{"formula": "NbHf₅Ba₅RbO₁₈", "sg": "#47", "xc": "ML-DFT (r2SCAN)", "electronic permittivity": 4.49}
{"formula": "Al₆ZnPd₅", "sg": "#10", "xc": "ML-DFT (r2SCAN)", "shear modulus [GPa]": 56}
{"formula": "Bi₈Cu₃Ba₄", "sg": "#164", "xc": "ML-r²SCAN+rVV10", "energy of formation [eV/atom]": -0.54}
{"formula": "C₁₁H₂₂INO₂", "sg": "#4", "xc": "ML-r²SCAN+rVV10", "bulk modulus [GPa]": 10.9}